Estimates for ideal, clean interfaces

ML-r2SCAN+rVV10 run on P6/mmm TiB2(0001) on I4/mmm Pt2Si(101) finished: W_sep = 4.6 J/m2
ML-r2SCAN+rVV10 run on SrHBr(001) on MoSe2(0001) finished: W_sep = 0.2 J/m2
ML-r2SCAN+rVV10 run on V3Si(100) on BaAg2(011) finished: W_sep = 1.9 J/m2
ML-r2SCAN+rVV10 run on Pnnm Pd2B(110) on P21/m TiS3(10-1) (remark: this method failed a lab check: work of separation) finished: W_sep = 1.1 J/m2